compound & symmetry & method & reflectance (650 nm) [%] \\
\hline
Lu3CuSi3 & C2/m & ML-r2SCAN & 44.9 \\
AlMnB4 & Pbam, No. 55 & ML-r2SCAN & 45.7 \\
Al2Ir2Ga & Pmmn, No. 59 & ML-r2SCAN & 56.0 \\
Ga3Rh4Ba2Ge & P-4m2, No. 115 & ML-r2SCAN & 57.1 \\
Ca2MgAu9Pt2 & C222 & ML-r2SCAN & 60.4 \\
CrIrPt2 & I4/mmm & ML-r2SCAN & 66.4 \\
Au8Pd3TiLa12Sr4 & I4mm, No. 107 & ML-r2SCAN & 62.0 \\
Nb6InSn & P4/mmm & ML-r2SCAN & 58.0 \\
NbNi3Y2Ge4 & P-4m2, No. 115 & ML-r2SCAN & 52.6 \\
Y4LaMo7 & C2/m & ML-r2SCAN & 58.2 \\
Si8SbAs4Pd3 & I4/mmm, No. 139 & ML-r²SCAN+rVV10 & 48.2 \\
Li3Ba5F & I4/mcm, No. 140 & ML-r2SCAN & 63.5 \\
Al4Mg3Cu & P4/mmm & ML-r2SCAN & 80.4 \\
GaAu2SrGe & I-4m2, No. 119 & ML-r2SCAN & 68.1 \\
Rh5SrP2 & Immm, No. 71 & ML-r2SCAN & 58.4 \\
Cu2P4Pt3Au6 & P-3m1, No. 164 & ML-r2SCAN & 55.9 \\
Ga3Pt12Mn & P4/mmm, No. 123 & ML-r2SCAN & 58.1 \\
Sc3Nb & P4/mmm, No. 123 & ML-r2SCAN & 55.6 \\
AlAuHf2 & P4/mmm, No. 123 & ML-r2SCAN & 56.5 \\
Al2RhNb & P4/mmm, No. 123 & ML-r2SCAN & 56.5 \\
Yb2RhGe2 & P-31m & ML-r2SCAN & 51.0 \\
Ga2RuSc2 & C2/m, No. 12 & ML-r2SCAN & 54.2 \\
Ca6Al7InNi2Sb4Pt2 & I4/mmm, No. 139 & ML-r2SCAN & 46.6 \\
TiNi2Rh & Fm-3m & ML-r2SCAN & 62.7 \\